Estimates, from a fitted model

For each compound: ML-estimated average atomic volume [Å³ per atom]; ML-estimated formation enthalpy [eV/atom]; ML-estimated Debye characteristic temperature [K]; ML-estimated bulk modulus [GPa]; ML-estimated thermal conductivity [W/(cm K)]
K5Pt2C10S8N11 20.1 -0.16 190 12.6 0.018
Gd2Cu2Ca2O25Si9 12.84 -3.1 510 102 0.030
CuEu2BaO5 14.10 -2.8 330 112 0.032
triclinic Sr6H5SnTa8 (No. 2) 20.8 -0.20 220 67 0.027
PdC4IO4 19.02 -0.56 180 12.3 0.026
monoclinic V4Ba2Te2H2O17 (No. 15) 13.99 -2.2 300 45.1 0.012
KBe4SbSe7 22.7 -0.78 230 28.9 0.015
VTePbO5F 14.37 -1.8 270 51 0.011
Ca2SbGaO6 11.41 -2.6 570 173 0.039
Sr2Sb2Te3O2 27.0 -1.5 190 35.7 0.010
H6Ga2C5O11 11.16 -1.2 330 18.2 0.023
InNaBaS3 26.3 -1.5 230 35.1 0.011
Mo7H20C6Se23N2 17.18 -0.21 200 18.9 0.018
CuK2Cl4 26.9 -1.6 190 18.2 0.012
Sr4Ta2WO12 13.28 -3.1 390 119 0.014
PtS2H6C6Cl2 13.70 -0.09 190 11.8 0.024